TlGa3(BO3)4 [#14], Cr substituting for Ga by ML-HSE06 hybrid DFT (remark: further charges may be stable) -> ε(+1/0) − E_v 1.15 eV
P-6m2 NbN(10-10) on Pbcn Rh2O3(100) by ML-r²SCAN+rVV10 with HSE06 band edges (remark: this method failed a lab check) -> Φ_Bn 1.24 eV
La2Th6PaS10 [C2/m], neutral S vacancy, S-rich by ML-r²SCAN+rVV10 -> formation energy 4.80 eV
Al(S) alloy at 800 K by ML-r2SCAN meta-GGA -> grain boundary segregation free energy -1.03 eV
3C-SiC with an a-CdO overlayer by ML-r²SCAN with hybrid band edges (remark: a learned potential made the glass; this method failed a lab check) -> electron tunneling barrier -1.09 eV
HfBi2Co [P4/mmm] by ML-r2SCAN meta-GGA -> shear modulus G 22.8 GPa
Nd14Ge7SbTeCl15 [P-3m1] by ML-r²SCAN+rVV10 -> mean κ_lat at 300 K with no phonon–isotope scattering (r2SCAN phonon BTE) 2.63 W m⁻¹ K⁻¹
amorphous Mg46Si44Ti10 oxynitride with 5% N by ML-r2SCAN meta-GGA (remark: a learned potential made the glass) -> predicted E_gap (incl. tail states) 2.99 eV